Within ML-r2SCAN with HSE06 band edges, O_N in B9MgN (R-3m) (remark: further charges may be stable) is found to have a transition level above valence band (+1/0) of 2.37 eV. Se_Zn in ordered ZnSe0.5S0.5 (P-4m2) was studied in ML-DD-RSH-CAM (remark: further charges may be stable), where its transition level above valence band (+1/0) equals 0.90 eV. Within ML-r2SCAN with HSE06 band edges, V_Rb in CdPRbS4 (Pna2_1) (remark: further charges may be stable) is found to have a transition level above valence band (+1/0) of 0.41 eV. La_Ba in ordered Ba1.5Sr0.5ZnWO6 (R3m) was studied in ML-HSE06 (remark: further charges may be stable), where its transition level above valence band (+1/0) equals 3.95 eV. As_Ca in AsCaLaTe (R3m) was studied in ML-r2SCAN+rVV10 with HSE06 band edges (remark: further charges may be stable), where its transition level above valence band (+1/0) equals 0.77 eV. S_F in zirconium fluoride (P2_1/c) was studied in ML-r2SCAN with HSE06 band edges (remark: further charges may be stable), where its transition level above valence band (+1/0) equals 3.77 eV. Rb vacancy in RbAmO2(CO3) (P63/mmc) was studied in ML-HSE06 (remark: further charges may be stable), where its transition level above valence band (+1/0) equals 0.16 eV. Within ML-r2SCAN with HSE06 band edges, H_N in C4H6N2O3 (P2_12_12_1) (remark: further charges may be stable) is found to have a transition level above valence band (+1/0) of 1.02 eV.